- CeB2C2(201) (space group P4/mbm, no. 127): ML-RPBE DFT (RPBE) adsorption energy for H* -0.6 eV
- BiAu2Y2(201) (space group P4/mbm, no. 127): an ML model of the study of adsorption in HSE06 (starting from r2SCAN's structures) ΔE_ads(OH) at the HSE06 level -1.7 eV
- NiThH3(010) (space group Cmcm, no. 63): ML-RPBE DFT (RPBE) adsorption energy for H* 0.0 eV
- In6Mg5(111) (space group C2/m, no. 12): ML-RPBE DFT (RPBE) adsorption energy for H* 0.2 eV
- SrSSb2(010) (space group Cmcm, no. 63): ML-BEEF-vdW, on RPBE's structures BEEF-vdW oxygen adsorption energy E_ads 0.5 eV
- Al5Ag5Y2(113) (space group Pmmm, no. 47): ML-BEEF-vdW, on RPBE's structures BEEF-vdW fluorine adsorption energy E_ads -2.0 eV
- Cu4ScP2(211) (space group P42/mnm, no. 136): ML-r²SCAN energy of hydrogen adsorption with the regularized-restored SCAN (r²SCAN) functional -0.5 eV
- Hf15Cs3Te17(11-22) (space group P63/m, no. 176): an ML model of the study of adsorption in HSE06+D4 (starting from r2SCAN's structures) adsorption energy ΔE_S calculated with HSE06+D4 -3.1 eV
- Hf2ZrRh4Si4 (space group Immm), (001) surface: ML-RPBE CO adsorption energy (RPBE) -1.7 eV
- Rh3CoSb4(20-1) (space group Pm, no. 6): ML-RPBE DFT (RPBE) adsorption energy for H* -0.1 eV
- Al4ZnPd3Y2(001) (space group P-4m2, no. 115): ML-RPBE DFT (RPBE) adsorption energy for N* -1.5 eV
- Ga3MgSr(001) (space group I-4m2, no. 119): ML-RPBE DFT (RPBE) adsorption energy for S* -2.0 eV
- PaRbI6(11-20) (space group R-3, no. 148): an ML model of the study of adsorption in HSE06+D4 (starting from r2SCAN's structures) adsorption energy ΔE_F calculated with HSE06+D4 0.6 eV
- Ni6Zn2YCa5(100) (space group P1, no. 1): ML-r²SCAN energy of carbon adsorption with the regularized-restored SCAN (r²SCAN) functional 2.1 eV
- GaNb(011) (space group P-1, no. 2): ML-RPBE DFT (RPBE) adsorption energy for C* 1.7 eV
- SnAl2Ca8(013) (space group Immm, no. 71): ML-RPBE DFT (RPBE) adsorption energy for O* -2.9 eV
- Hf2InSb3Te6Se6 (space group R3m), (11-20) surface: ML-RPBE DFT (RPBE) adsorption energy for H* 0.2 eV
- Ti6TaN8(100) (space group Fm-3m, no. 225): ML-r²SCAN CO adsorption energy (r2SCAN) -1.0 eV
- L21 SnNi2Mg(110): ML-RPBE DFT (RPBE) adsorption energy for H* -0.5 eV
- Ga3CrCu4Te8(111) (space group P-4, no. 81): ML-r²SCAN CO adsorption energy (r2SCAN) -0.9 eV
- Sc2ZnNi9(001) (space group P4/mmm, no. 123): ML-RPBE DFT (RPBE) adsorption energy for S* -2.5 eV
- Nb3Pt2Zr2 (space group P63/mmc), (0001) surface: ML-r²SCAN energy of fluorine adsorption with the regularized-restored SCAN (r²SCAN) functional -2.6 eV
- Ni11Pt20Cu4Ta4Zn3 (space group Cmmm), (100) surface: ML-RPBE DFT (RPBE) adsorption energy for H* -0.4 eV
- IrAgAs(001) (space group P4/nmm, no. 129): ML-RPBE DFT (RPBE) adsorption energy for H* 0.3 eV
- Ti3BeCu2Ni8 (space group P42/mmc), (113) surface: ML-RPBE DFT (RPBE) adsorption energy for O* -1.3 eV
- N2NiSi(100) (space group P21/m, no. 11): ML-r²SCAN H2O adsorption energy (r2SCAN) -0.8 eV
- Pt6Ga4Al2TiGd3(120) (space group Pm, no. 6): ML-RPBE DFT (RPBE) adsorption energy for H* -0.5 eV
- Be2ZnP2(0001) (space group P-3m1, no. 164): an ML model of the study of adsorption in HSE06 (starting from r2SCAN+rVV10's structures) ΔE_ads(CO) at the HSE06 level -0.5 eV
- YCuO2(10-17) (space group R-3m, no. 166): ML-RPBE DFT (RPBE) adsorption energy for N* 2.0 eV
- CaZr6Se8 (space group R-3), (10-11) surface: ML-RPBE NH adsorption energy (RPBE) -1.0 eV
- Mg3Ba4(100) (space group C2/m, no. 12): ML-RPBE CO adsorption energy (RPBE) -1.0 eV
- Fe2TiIn (space group Fm-3m), (311) surface: ML-BEEF-vdW, on RPBE's structures BEEF-vdW oxygen adsorption energy E_ads -1.8 eV